Within ML-r2SCAN, Mn<sub>2</sub>V<sub>3</sub>Cr<sub>6</sub>Ga<sub>3</sub>N<sub>5</sub> in P-1 is found to have a B<sub>0</sub> of 140 GPa.